Output of a DFT surrogate for known or invented materials (not calculations):

ML-r2SCAN+rVV10 gives AlInN$_{2}$(010) [wurtzite (10-10)] covered by LaPt$_{2}$(110) (remark: this method failed a lab check) an interface separation energy of 2.65 J/m².
ML-DFT (r2SCAN) gives scandium arsenide on a CdZnTe$_{2}$(110) substrate a γ$_{int}$ of 0.50 J/m².